Source of all values: a machine-learned model estimating the named method's output, not calculations or measurements. Some random noise has been added.

System: the vacancy-dopant cluster BeS2V in Si; functional: ML-HSE06; total binding energy (neutral cluster relative to all its separate neutral parts, positive if bound): 6.96 eV.
The ML-r2SCAN result for the relaxed work of separation of the Sr(001)/Ti-ended TiB2(0001) (aluminium diboride structure) junction incorporating N at 6.3 atoms per nm² (remark: not checked against measurements) is 1.7 J/m2.
Turning to the complex formed when an interstitial vanadium atom joins a cluster of four S substituted next to a vacancy in Si (remark: all defects neutral), the ML-HSE06 interstitial trapping energy amounts to about 0.5 eV.
The predicted interstitial-to-cluster binding energy for interstitial Li held at the vacancy-dopant cluster BiV in germanium (remark: all defects neutral), using ML-HSE06, is 1.3 eV.
ML-r2SCAN | substitutional Bi at the boundary between Ge(001) and a film of V (bcc) (remark: an idealized interface) | segregation energy (dopant energy at the best interface site minus that inside the semiconductor) | -1.4 eV
Turning to a dopant-vacancy complex of composition C3V in Si (Fd-3m) after capturing Ru at an interstitial site, the ML-HSE06 interstitial trapping energy (energy before capture minus energy after, neutral charge states throughout) amounts to 2.5 eV.
Here the pair binding energy (neutral charge states, negative if unbound) for the Co-on-Si substitution next to a single Cu atom replacing Si in silicon is given by ML-HSE06 as 0.8 eV.
Based on ML-HSE06, the binding energy (neutral pair relative to its separate neutral parts, positive if bound) for a pair of adjacent defects in Ge (Fd-3m) comprising Ti at a site normally held by Ge and the W_Ge substitutional defect is estimated at 0.9 eV.
At the ML-r2SCAN level, the energy of segregation (dopant at the optimal interface site minus dopant in the semiconductor) for the As_Si substitutional defect at the interface between PdGe and Si(001) (remark: an idealized interface) is -0.2 eV.
The ML-HSE06 functional places the pair binding energy (energy of the isolated neutral defects minus that of the neutral pair) for Si with the Mn interstitial sitting right next to an extra Zn atom between lattice sites at about 0.93 eV.
If ML-r2SCAN is used for Cd(0001) on FeSi-type RhSi(001) with 1/4 ML of N trapped beneath the film (remark: not checked against measurements), the resulting relaxed work of adhesion is 0.77 J/m².
Modelling the Y2C/Si(001) heterointerface hosting a single Ni interstitial (remark: an idealized interface) with ML-r2SCAN, one finds that the segregation energy (final minus initial energy as the dopant leaves the semiconductor interior for the best interface site) is -2.3 eV.
Property: defect-pair binding energy (all species neutral, positive for attraction); system: an interstitial Au atom as a nearest neighbour of the Si_Zn substitutional defect in wurtzite ZnO; ML-HSE06 value: 0.9 eV.
Going by ML-r2SCAN, the segregation energy (best interface site versus semiconductor bulk, negative values favour pile-up) for Se on a host lattice site at the interface that Si(110) forms with Sc3RuC4 (remark: an idealized interface) should be -2.8 eV.
We report the ML-HSE06 defect-pair binding energy for the 1NN complex of the Ni_i defect with the Ta interstitial in 3C-SiC (remark: all defects neutral) as about 1.74 eV.
